Compound; Space group; Case; Method; Remark; Result
Ga₀.₅In₀.₅As/InAs₀.₇₅P₀.₁₈₇₅Sb₀.₀₆₂₅ heterojunction on a (110) InP₀.₅₆₂₅Sb₀.₄₃₇₅ substrate; -; -; ML-HSE06 + spin-orbit coupling; this method failed a lab check; electron barrier from the first layer into the second 0.16 eV
Bi2Ge2O7; P21/c; temperature: 300; ML-r²SCAN; -; mean lattice thermal conductivity with one isotope of each element at 300 K by the Boltzmann equation in r2SCAN 1.03 W/(m K)
WLi₄O₅; P-1; -; ML-HSE; -; estimated band gap 5.07 eV
Y6Ce2N; C2/m; (10-1) surface; ML-r²SCAN; -; surface energy 0.99 J/m2
Fe₂Ce₃P₃O₁₄; P2₁; -; ML-r2SCAN+U; -; hole mass 48 m_e
RuLi₂TeO₆; Pnn2; Ru and Te on each other's sites, charge: 0; ML-r²SCAN; -; energy to exchange two nearby atoms 0.30 eV
alpha-MgSO₄; -; iron on the magnesium site; ML-HSE; further charges may be stable; transition level above valence band (+1/0) 1.92 eV
Ag₂AsSe₄; P-42m; -; ML-r2SCAN+rVV10; without LO-TO splitting; highest zone-center phonon frequency 263 cm-1
amorphous SiO₂-Na₂O-P₂O₅ (molar ratio 76.5:16:7.4); -; -; ML-r2SCAN+rVV10; a learned potential made the glass; density 2.32 g/cm³
La₅As₄S; Immm; (011) surface plane; ML-r²SCAN; -; surface energy 0.91 J/m2
CeLa₃K₃S₈; R-3m; -; ML-r2SCAN+rVV10; -; estimated band gap 1.55 eV
Ir (111)/LaInO₃ (010) stack; -; -; ML-r2SCAN+rVV10; this method failed a lab check; work of separation 2.14 J/m²
Mg₀.₂₅Zn₀.₇₅Se/GaSb₀.₅₆₂₅As₀.₄₃₇₅ heterojunction on a (001) InP substrate; -; -; ML-HSE06 + spin-orbit coupling; this method failed a lab check; electron barrier from the first layer into the second -0.11 eV
Ga₂YNdO₆; Pmc2₁; at T = 300 K; ML-r²SCAN; -; isotopically pure lattice thermal conductivity 5.9 W/(m K)
I4/mmm Y2BiO2(103) on I4/mmm Ba2HfS4(001); -; -; ML-r2SCAN+rVV10 with HSE06 band edges; this method failed a lab check; electron barrier -0.50 eV
TiO₂ (110) (P4₂/mnm) on top of tetragonal Ga₂Te₅ (101); -; -; ML-r2SCAN+rVV10 with HSE06 band edges; -; valence offset (film less substrate) -2.70 eV
Ir (111)/Nb₂C (01−11) stack; -; -; ML-r2SCAN+rVV10; this method failed a lab check; work of separation 4.82 J/m²
Y₃SrSi₄; P-1; (001) surface plane; ML-r2SCAN+rVV10; -; work function 2.42 eV
TiIr6Zn5; Cmmm; -; ML-r²SCAN; -; shear modulus 101 GPa
Sn₂InTe₂Se; Imm2; -; ML-r²SCAN; -; bulk modulus 40.5 GPa
TaC (100)/1L-WSe₂; -; -; ML-r2SCAN+rVV10 with HSE06 band edges; this method failed a lab check; electron barrier 0.33 eV
RuCo₃Hf₂; R-3m; -; ML-r²SCAN; -; plasma frequency 3.33 eV
BaSr₂GeO₆; Cmc2₁; -; ML-r2SCAN+rVV10; -; hole mass 4.7 m_e
NaDyP4O12; C2/c; -; ML-r²SCAN; -; static dielectric constant 6.28
MgPo; F-43m; (211) surface; ML-r²SCAN; -; surface energy 0.45 J/m2
Ir₃NiY₂; R-3m; (0001) surface plane; ML-r²SCAN; -; work function 2.93 eV
NaSb₀.₇₅Ta₀.₂₅O₃/AgNb₀.₂₅Ta₀.₇₅O₃ heterojunction on a (001) LSAT substrate; -; -; an ML model of a dielectric-dependent hybrid + spin-orbit coupling; this method failed a lab check; electron barrier from the first layer into the second -0.32 eV
SnZn₂Rb₁₀GeBr₆; Cmcm; at T = 300 K; ML-r2SCAN+rVV10; -; isotopically pure lattice thermal conductivity 0.39 W/(m K)
largely disordered Tl₃Ni–ZrO₂ interface; -; -; ML-r²SCAN; a learned potential made the glass; unrelaxed work of separation 0.41 J/m²
xenotime ErPO₄; -; fluorine on the oxygen site; ML-DD-RSH-CAM; "further charges may be stable; 4f levels left out"; transition level above valence band (+1/0) 6.40 eV
Y₃Ru–ZrO₂ interface, with 2 interfacial O atoms per nm²; -; -; ML-r²SCAN; "a learned potential made the glass; this method failed a lab check"; effective work function 3.51 eV
MoMg₃O₆; R-3; -; an ML model of a calculation of effective masses (r2SCAN on HSE06's structure, without spin-orbit coupling); -; mean hole mass 4.6 mₑ